Q: What does ML-r²SCAN+U give for a neutral O vacancy in HgTeO4 (space group C2/c) (O-rich)?
A: The energy of formation is 1.65 eV.

Task: estimate the ML-r²SCAN result for a crystalline CaAlC2/amorphous Al2O3 stack (remark: a learned potential made the glass).
Answer: unrelaxed W_sep 2.67 J/m²